Approximate values from a learned model for materials that may not exist (not calculations).

When melt-quenched amorphous silver-tellurium-sulfur (18 at.% Ag, 52 at.% Te and 30 at.% S) is calculated with ML-r2SCAN+rVV10 (remark: a learned potential made the glass), the formation energy per atom is 0.08 eV/atom.

We ran ML-DFT-r2SCAN on melt-quenched amorphous Ge₂₆Zn₇.₈Ta₁.₈O₆₄.₃ (remark: a learned potential made the glass) and found that its static dielectric constant ε0 is 8.3.

We ran ML-r2SCAN+rVV10 on monoclinic LuNbO₄(110) on a tetragonal CdGeAs₂(101) substrate (remark: this method failed a lab check) and found that its work of separation (WoS) is 0.74 J m-2.

When a two-layer Ta₂O₅ slab is calculated with ML-r2SCAN+rVV10 (remark: this method failed a lab check), the reversible work of separation per unit interface area is 0.434 J m-2.